Estimated by a model fitted to DFT

## InGaZnO4 (P2/m), Ca on the Ga sublattice paired with the Zn vacancy at nearest-neighbour distance, an ordered alloy
surrogate HSE06 results
remark: shallow levels aren't counted
ε(+1/0) referenced to the valence band edge: 0.83 eV

## monoclinic HfO2 (P21/c), interstitial iron beside barium substituting for hafnium
ML-estimated HSE06 results
remark: shallow levels aren't counted
transition level above valence band (+1/0): 2.42 eV

## zinc-blende SiGe, Au-on-Ge substitution paired with a single As atom replacing Si at nearest-neighbour distance, an ordered alloy
estimated HSE06 results
remark: shallow levels aren't counted
energy of the 0/-1 transition above the valence band top: 0.67 eV

## α-Al2O3 (R-3c), nearest-neighbor pair of a missing Al atom and C at an O site
estimated HSE06 results
remark: shallow levels aren't counted
(-4/-5) level measured from the valence band maximum: 5.64 eV